These calculated values have been blurred a little, so none is exact

approximate DFT-r2SCAN gives migration of the Mn interstitial in bixbyite yttrium sesquioxide (triply positive, unpaired electrons: 4) (remark: r2SCAN's barrier changed by -0.33 eV from the smaller supercell to the larger, so it may not be converged in the cell's size) a migration barrier in all three dimensions of 1.41 eV.
approximate DFT-r2SCAN gives Sb migration by the vacancy mechanism in InGaAs2 (space group P-4m2) (ordered zinc-blende, on As's site, paired with a vacancy of As, charge +1) a migration barrier in all three dimensions of 2.6 eV.
approximate DFT-HSE06 predicts that vacancy-assisted diffusion of substitutional Sc on Hf sites in polar orthorhombic hafnium(IV) oxide (net charge -5) (remark: The guest and the vacancy have formal charges of one sign, so they may repel, and be kept together only by the definition; The r2SCAN search in 96 sites also met a path whose top is at only about 2.2 eV) has a migration barrier E_m in the [0 0 1] direction of 2.86 eV.
approximate DFT-HSE06 gives migration of the As interstitial in rhombohedral lithium metatantalate (triply positive) a migration barrier in all three dimensions of 2.8 eV.
approximate DFT-HSE06 gives vacancy-assisted diffusion of substitutional S on O sites in θ-aluminum(III) oxide (doubly positive) a migration barrier E_m in the [0 1 0] direction of 1.93 eV.
approximate DFT-r2SCAN gives migration of the Cu interstitial in rutile tin(IV) oxide (doubly positive, unpaired electrons: 1) a migration barrier E_m in the [0 0 1] direction of 0.49 eV.
approximate DFT-HSE06 predicts that migration of the Pt interstitial in rutile germanium(IV) oxide (doubly positive) has a migration barrier E_m in the [0 0 1] direction of 1.41 eV.
approximate DFT-r2SCAN gives vacancy-assisted diffusion of substitutional P on N sites in hexagonal boron nitride (singly positive) a (0 0 1) in-plane migration barrier of 5.42 eV.
approximate DFT-r2SCAN predicts that migration of the K interstitial in bulk 2H-moly disulfide (singly positive) (remark: r2SCAN's barrier changed by -0.35 eV from the smaller supercell to the larger, so it may not be converged in the cell's size) has a (0 0 1) in-plane migration barrier of 1.57 eV.
approximate DFT-HSE06 predicts that migration of the In interstitial in ordered ferroelectric Hf0.5Zr0.5O2 (singly positive) has a migration barrier E_m in the [1 0 0] direction of 1.72 eV.
approximate DFT-HSE06 predicts that migration of the Mo interstitial in anatase titanium(IV) oxide (net charge +4) (remark: If the spin changes on the way, to 2 unpaired electrons, the barrier in r2SCAN could be as low as 1.45 eV; If the spin changes on the way, to 2 unpaired electrons, the barrier in HSE06 could be as low as 1.45 eV) has a migration barrier in all three dimensions of 1.89 eV.
approximate DFT-r2SCAN gives migration of the Fe interstitial in β-gallium sesquioxide (triply positive, unpaired electrons: 5) a migration barrier E_m in the [0 1 0] direction of 0.44 eV.
approximate DFT-HSE06 predicts that migration of the B interstitial in zinc-blende ZnS (singly negative) has a migration barrier in all three dimensions of 0.55 eV.
approximate DFT-HSE06 gives migration of the Sn interstitial in gallium monoarsenide (GaAs) (net charge 0) (remark: The lowest form's or the saddle's largest moves, in the smaller cell and then in HSE06, add up to over 0.8 Å, so HSE06's value is less sure) a migration barrier in all three dimensions of 0.3 eV.
approximate DFT-r2SCAN gives migration of the Sb interstitial in diamond-cubic carbon (net charge 0, unpaired electrons: 1) a migration barrier in all three dimensions of 5.7 eV.
approximate DFT-HSE06 predicts that migration of the Co interstitial in elemental silicon (Si) (singly positive, unpaired electrons: 2) has a migration barrier in all three dimensions of 0.97 eV.
approximate DFT-HSE06 predicts that migration of the Al interstitial in zinc telluride (ZnTe) (singly positive) has a migration barrier in all three dimensions of 0.81 eV.
approximate DFT-r2SCAN predicts that Ti migration by the vacancy mechanism in W (space group Im-3m) (bcc, on W's site, paired with a vacancy of W) has a migration barrier in all three dimensions of 1.8 eV.
approximate DFT-r2SCAN predicts that migration of the In interstitial in monoclinic zirconium(IV) oxide (singly positive) has a (1 0 0) in-plane migration barrier of 2.54 eV.
approximate DFT-r2SCAN gives F migration by the interstitial mechanism in HfSiO4 (space group I41/amd) (zircon-type, charge -1) a migration barrier E_m in the [0 0 1] direction of 0.22 eV.
approximate DFT-HSE06 gives migration of the La interstitial in rhombohedral yttrium oxide fluoride (triply positive) (remark: In r2SCAN the search met a form with two or more host atoms on other elements' sites, 3.7 eV under the path's top) a (0 0 1) in-plane migration barrier of 3.79 eV.
approximate DFT-r2SCAN predicts that migration of the O interstitial in aluminium arsenide (AlAs) (net charge 0) (remark: The program warned of excitonic_instability at the lowest form or on the highest hop, so an electronic state may not be the lowest) has a migration barrier in all three dimensions of 1.3 eV.
approximate DFT-r2SCAN predicts that H migration by the interstitial mechanism in YF3 (space group Pnma) (orthorhombic, charge +1) has a (0 1 0) in-plane migration barrier of 1.03 eV.
approximate DFT-r2SCAN gives Ag migration by the vacancy mechanism in Cu (space group Fm-3m) (fcc, on Cu's site, paired with a vacancy of Cu) a migration barrier in all three dimensions of 1.06 eV.